Output of a DFT surrogate:

ML-r²SCAN+rVV10 run on RbGdZnSe3 (No. 63) finished: shear modulus = 17.4 GPa